None of the values below was calculated or measured; each is a machine-learned estimate of what the named method would yield. Some random noise has been added.

In ML-predicted HSE06, the binding energy (positive if they attract) (between neutral defects) associated with the Sc–Bi complex (Sc(i)–Bi(Ge)) in zinc-blende SiGe (an ordered alloy) is about 0.3 eV.
The value we adopt for the ML-predicted HSE06 binding energy of the complex (positive means attraction) for neutral defects of the Hf-Cu pair (Hf_{i}–Cu_{i}) in Si is about 1.0 eV.
Entry for the palladium–platinum complex (PdSi–PtSi) in Si: ML-predicted HSE06 binding energy (positive if they attract) (between neutral defects) = about 0.8 eV.
When the N–N complex (N_i–N_Ge) in Ge (germanium) is treated with ML-predicted HSE06, the pair binding energy (> 0 is attractive) for neutral pair from neutral constituents is 1.81 eV.
This section concerns the Ta_Ge–V_Ge pair in zinc blende SiGe (ordered alloy phase), whose complex binding energy for neutral pair from neutral constituents (positive if bound) in ML-predicted HSE06 is 2.74 eV.
The value we adopt for the ML-predicted HSE06 total association energy (energy released when the vacancy and all dopants come together, all species neutral) of a vacancy whose nearest neighbours include one Zn and one Be in Si-I is about 3.23 eV.
Modelling the H(Si)–Cd(Si) center in zinc-blende Si₀.₅Ge₀.₅ (F4̄3m, No. 216, ordered mixed crystal) with ML-predicted HSE06, one finds that the complex binding energy for neutral defects (> 0 is attractive) is about 0.9 eV.
Next is a vacancy whose nearest neighbours include one Ga and one In in diamond-cubic germanium (Fd-3m, #227) (remark: all defects neutral), where ML-predicted HSE06 puts the total vacancy-dopant binding energy at 1.8 eV.
For a system consisting of an interstitial vanadium atom trapped by a cluster of four Sb substituted next to a vacancy in diamond cubic Si (Fd-3m), the ML-predicted HSE06 incremental binding energy (separate cluster and interstitial minus the combined complex, all neutral) is about 1.0 eV.
Estimated E_b for neutral defects (> 0 is attractive) for an Al–Sn defect pair (Alᵢ–Sn_Ge) in diamond-cubic germanium (ML-predicted HSE06): about 0.0 eV.
The value we adopt for the ML-predicted HSE06 pair binding energy for neutral defects (energy cost of separating the pair) of the (La_Ge + Sc_i) complex in zinc-blende SiGe (alloy with ordered site occupancy) is about 2.7 eV.
The binding energy Eb (positive = bound) for neutral pair from neutral constituents for a complex of Pt on the Si site and F on the Si site (Pt_{Si}–F_{Si}) in zinc-blende SiGe (F-43m, ordered alloy), according to ML-predicted HSE06, is 1.28 eV.
The ML-predicted HSE06 prediction for the complex binding energy (neutral defects, > 0 is attractive) of Ba on Si's site next to In on Si's site in diamond cubic Si (Fd-3m) is 1.2 eV.
As for Ti_{Si}-Se_{Si} in Si, the Eb for neutral defects (positive means attraction) with ML-predicted HSE06 comes out at 2.0 eV.
The binding energy (energy released on pairing) for neutral defects obtained with ML-predicted HSE06 for Hf on Si's site next to interstitial Ag in diamond cubic Si (Fd-3m) is 1.9 eV.
Q: What is the ML-predicted HSE06 binding energy for neutral defects (> 0 is attractive) for a substitutional Pd atom complexed with a substitutional Br atom (Pd$_\text{Ge}$–Br$_\text{Ge}$) in Ge? A: about 1.9 eV.
